Learned estimates of DFT results (not first-principles results).

[ML-r²SCAN+rVV10 with HSE06 band edges] magnesium orthogermanate (110)/thallium fluoride (100) stack: valence band offset of Mg2GeO4 with respect to TlF = -1.62 eV
[ML-r²SCAN+rVV10 with HSE06 band edges] potassium antimonide (0001)/vanadium pentoxide (001) stack: valence band offset of K3Sb with respect to V2O5 = 2.16 eV
[ML-r²SCAN+rVV10 with HSE06 band edges] Pm-3m CsPbBr3(110) on R-3m SnSb2Te4(0001): valence band offset of CsPbBr3 with respect to SnSb2Te4 = -0.41 eV
[ML-r²SCAN+rVV10 with HSE06 band edges] Pnma Bi2S3(100) on Cmcm Sr3Sn2O7(100): valence band offset of Bi2S3 with respect to Sr3Sn2O7 = 0.76 eV
[ML-r²SCAN+rVV10 with HSE06 band edges] lanthanum rhodate (100)/boron phosphide (110) stack: valence band offset of LaRhO3 with respect to BP = -0.94 eV
[ML-r²SCAN+rVV10 with HSE06 band edges] rubidium chloride (110)/zinc tin phosphide (110) stack: valence band offset of RbCl with respect to ZnSnP2 = -3.27 eV
[ML-r²SCAN+rVV10 with HSE06 band edges] InGaP2(100) [zincblende (110)]/aluminum arsenide (100) stack, fit 2: valence band offset of InGaP2 with respect to AlAs = 0.30 eV
[ML-r²SCAN+rVV10 with HSE06 band edges] Pm-3m KMgF3(100) on C2/m Ga2O3(100): valence band offset of KMgF3 with respect to Ga2O3 = -2.22 eV